Q: What does ML-r2SCAN+rVV10 with HSE06 band edges give for 1L-PbI2/Cu(110) (remark: this method failed a lab check)?
A: The Schottky barrier height for electrons is -0.22 eV.

Task: estimate the ML-r2SCAN+rVV10 with HSE06 band edges result for 1L-GaS/ZrSiS (remark: this method failed a lab check).
Answer: Schottky barrier height for electrons 1.28 eV

Q: What does ML-r2SCAN+rVV10 with HSE06 band edges give for 1L-h-BN/Ni(100) (remark: this method failed a lab check)?
A: The Schottky barrier height for electrons is 2.19 eV.

Task: estimate the ML-r2SCAN+rVV10 with HSE06 band edges result for monolayer phosphorene on In(001) (remark: this method failed a lab check).
Answer: Schottky barrier height for electrons 0.35 eV

Task: estimate the ML-r2SCAN+rVV10 with HSE06 band edges result for 1L-InSe/Zr(0001) (remark: this method failed a lab check).
Answer: Schottky barrier height for electrons 0.98 eV

Q: What does ML-r2SCAN+rVV10 with HSE06 band edges give for 1L-ZrSe2/VSe2 (remark: this method failed a lab check)?
A: The Schottky barrier height for electrons is 0.36 eV.

Task: estimate the ML-r2SCAN+rVV10 with HSE06 band edges result for 1L-antimonene/Cu3Au(111) (remark: this method failed a lab check).
Answer: Schottky barrier height for electrons 0.71 eV

Task: estimate the ML-r2SCAN+rVV10 with HSE06 band edges result for 1L-ZrSe3/Zn(10-10) (remark: this method failed a lab check).
Answer: Schottky barrier height for electrons 0.38 eV

Task: estimate the ML-r2SCAN+rVV10 with HSE06 band edges result for 1L-MoSSe (Se side down)/Ga(010) (remark: this method failed a lab check).
Answer: Schottky barrier height for electrons 0.92 eV

Task: estimate the ML-r2SCAN+rVV10 with HSE06 band edges result for 1L-GaS/TiN(110) (remark: this method failed a lab check).
Answer: Schottky barrier height for electrons 0.87 eV

Q: What does ML-r2SCAN+rVV10 with HSE06 band edges give for 1L-α-In2Se3 (octahedral In down)/IrO2(110) (remark: this method failed a lab check)?
A: The Schottky barrier height for electrons is 0.13 eV.

Task: estimate the ML-r2SCAN+rVV10 with HSE06 band edges result for 1L-SnSe/Pt(110) (remark: this method failed a lab check).
Answer: Schottky barrier height for electrons 0.68 eV

Q: What does ML-r2SCAN+rVV10 with HSE06 band edges give for 1L-MoS2/Mo(100) (remark: this method failed a lab check)?
A: The Schottky barrier height for electrons is 0.79 eV.

Task: estimate the ML-r2SCAN+rVV10 with HSE06 band edges result for 1L-MoSSe (Se side down)/Cd(0001) (remark: this method failed a lab check).
Answer: Schottky barrier height for electrons 0.49 eV

Q: What does ML-r2SCAN+rVV10 with HSE06 band edges give for 1L-MoS2/Cu(111) (remark: this method failed a lab check)?
A: The Schottky barrier height for electrons is 0.50 eV.

Task: estimate the ML-r2SCAN+rVV10 with HSE06 band edges result for 1L-MoTe2/In(101) (remark: this method failed a lab check).
Answer: Schottky barrier height for electrons 0.36 eV

Task: estimate the ML-r2SCAN+rVV10 with HSE06 band edges result for 1L-BiOI/ZrSiTe (remark: this method failed a lab check).
Answer: Schottky barrier height for electrons 0.10 eV

Q: What does ML-r2SCAN+rVV10 with HSE06 band edges give for 1L-PtSe2/Tl(10-10) (remark: this method failed a lab check)?
A: The Schottky barrier height for electrons is 0.62 eV.

Q: What does ML-r2SCAN+rVV10 with HSE06 band edges give for monolayer SnS on Fe(100) (remark: this method failed a lab check)?
A: The Schottky barrier height for electrons is 0.76 eV.

Task: estimate the ML-r2SCAN+rVV10 with HSE06 band edges result for monolayer MoSi2N4 on TaN(110) (remark: this method failed a lab check).
Answer: Schottky barrier height for electrons -0.01 eV

Task: estimate the ML-r2SCAN+rVV10 with HSE06 band edges result for monolayer Bi2Se3 on ZrSiTe (remark: this method failed a lab check).
Answer: Schottky barrier height for electrons -0.40 eV

Task: estimate the ML-r2SCAN+rVV10 with HSE06 band edges result for 1L-GaTe/Sb(01-12) (remark: this method failed a lab check).
Answer: Schottky barrier height for electrons 0.65 eV

Q: What does ML-r2SCAN+rVV10 with HSE06 band edges give for monolayer BiOCl on Co(0001) (remark: this method failed a lab check)?
A: The Schottky barrier height for electrons is -0.31 eV.

Task: estimate the ML-r2SCAN+rVV10 with HSE06 band edges result for 1L-WSi2N4/NbN(100) (remark: this method failed a lab check).
Answer: Schottky barrier height for electrons 0.07 eV

Task: estimate the ML-r2SCAN+rVV10 with HSE06 band edges result for monolayer SnO on Ta(111) (remark: this method failed a lab check).
Answer: Schottky barrier height for electrons 1.83 eV

Task: estimate the ML-r2SCAN+rVV10 with HSE06 band edges result for 1L-InSe/Ta2Se (remark: this method failed a lab check).
Answer: Schottky barrier height for electrons 0.06 eV

Task: estimate the ML-r2SCAN+rVV10 with HSE06 band edges result for 1L-α-In2Se3 (octahedral In down)/Ti3C2Cl2 (remark: this method failed a lab check).
Answer: Schottky barrier height for electrons -0.19 eV

Q: What does ML-r2SCAN+rVV10 with HSE06 band edges give for 1L-α-In2Se3 (tetrahedral In down)/As(01-12) (remark: this method failed a lab check)?
A: The Schottky barrier height for electrons is 0.53 eV.

Task: estimate the ML-r2SCAN+rVV10 with HSE06 band edges result for monolayer PtSe2 on ZrSiS (remark: this method failed a lab check).
Answer: Schottky barrier height for electrons 0.83 eV

Q: What does ML-r2SCAN+rVV10 with HSE06 band edges give for 1L-PtSe2/RhTe2 (remark: this method failed a lab check)?
A: The Schottky barrier height for electrons is 0.83 eV.

Task: estimate the ML-r2SCAN+rVV10 with HSE06 band edges result for 1L-Bi2Se3/Td-MoTe2 (remark: this method failed a lab check).
Answer: Schottky barrier height for electrons -0.47 eV